Crystal	Symmetry	Theory	Estimated bandgap energy [eV]
Ba3La4LuS18V3	P2_1	ML-HSE	1.96